In8 Ni3 Te1 (space group P63mc) was studied in ML-r2SCAN+U, where its logarithmic volume derivative of the magnetic moment equals 3.0.

Within ML-r2SCAN+rVV10, Br10 K4 O1 Re2 (space group I4/mmm) is found to have a logarithmic volume derivative of the magnetic moment of 0.1.

C2 Ge1 Mn1 (space group Ama2) was studied in ML-r2SCAN, where its logarithmic volume derivative of the magnetic moment equals 1.2.

Cr2 Ga4 O12 Zn3 (space group C2/m) was studied in ML-r2SCAN+U, where its logarithmic volume derivative of the magnetic moment equals 0.1.

BaNi2Nb2O8 (space group P21/c) was studied in ML-r2SCAN+U, where its logarithmic volume derivative of the magnetic moment equals 0.0.

Co1 N1 Ni2 Sc1 (space group P4/mmm) was studied in ML-r2SCAN, where its logarithmic volume derivative of the magnetic moment equals 1.2.

Within ML-r2SCAN, Hg1 Mn1 Te2 (space group P3m1) is found to have a logarithmic volume derivative of the magnetic moment of 0.2.

Within ML-r2SCAN, Hf4 Rh2 Ru3 Sn4 Y5 (space group P4/mmm) is found to have a logarithmic volume derivative of the magnetic moment of 1.9.